Estimated by a model fitted to DFT

Pt2Si3(0001) on top of Bi(01-12) | ML-estimated r2SCAN+rVV10 | interfacial work of separation 1.49 J/m^2
Au(110) on top of Ti2O(01-11) | ML-estimated r2SCAN+rVV10 | interfacial work of separation 3.1 J/m^2